Estimates for ideal, clean interfaces

hexagonal Be(0001) grown on tetragonal MoSi2(110) by ML-estimated r²SCAN+rVV10 → ideal work of separation (W_sep) 3.1 J/m²
trigonal Ag2F(01-11) grown on cubic NiMnSb(110) by ML-estimated r²SCAN+rVV10 → ideal work of separation (W_sep) 1.8 J/m²
L10 NbIr(101) grown on cubic MgAl2O4(111) by ML-estimated r²SCAN+rVV10 (remark: this method failed a lab check: work of separation) → ideal work of separation (W_sep) 3 J/m²
cubic MgAg(100) grown on tetragonal MgF2(101) by ML-estimated r²SCAN+rVV10 (remark: this method failed a lab check: work of separation) → ideal work of separation (W_sep) 0.6 J/m²
tetragonal MoSi2(101) grown on Td-WTe2(001) by ML-estimated r²SCAN+rVV10 → ideal work of separation (W_sep) 0.6 J/m²
TiSi2-type RuAl2(001) grown on orthorhombic Zn2SnO4(101) [spinel (111)] by ML-estimated r²SCAN+rVV10 → ideal work of separation (W_sep) 1.6 J/m²
Fm-3m Ir(110) on P3121 Se(10-10) by ML-estimated r²SCAN+rVV10 (remark: this method failed a lab check: work of separation) → ideal work of separation (W_sep) 2.9 J/m²
hexagonal Co(0001) grown on hexagonal Li3P(0001) by ML-estimated r²SCAN+rVV10 (remark: this method failed a lab check: work of separation) → ideal work of separation (W_sep) 1.7 J/m²
cubic OsSi(110) grown on hexagonal SrP(10-10) by ML-estimated r²SCAN+rVV10 → ideal work of separation (W_sep) 2.1 J/m²
β′-TaRu(111) grown on orthorhombic ZrGeTe4(010) by ML-estimated r²SCAN+rVV10 (remark: this method failed a lab check: work of separation) → ideal work of separation (W_sep) 1.9 J/m²
cubic CdTe(100) grown on tetragonal HgI2(001) by ML-estimated r²SCAN+rVV10 → ideal work of separation (W_sep) 0.3 J/m²
zircon-type TaBO4(110) grown on α-B6O(10-11) by ML-estimated r²SCAN+rVV10 → ideal work of separation (W_sep) 3.2 J/m²
hexagonal La(0001) grown on bcc W(111) by ML-estimated r²SCAN+rVV10 → ideal work of separation (W_sep) 3.4 J/m²
Im-3m Fe(110) on Fm-3m PbSe(110) by ML-estimated r²SCAN+rVV10 (remark: this method failed a lab check: work of separation) → ideal work of separation (W_sep) 1.8 J/m²
cubic BaF2(111) grown on rhombohedral BiFeO3(11-20) by ML-estimated r²SCAN+rVV10 → ideal work of separation (W_sep) 0.8 J/m²
cubic PbSe(100) grown on tetragonal SrHBr(001) by ML-estimated r²SCAN+rVV10 → ideal work of separation (W_sep) 0.4 J/m²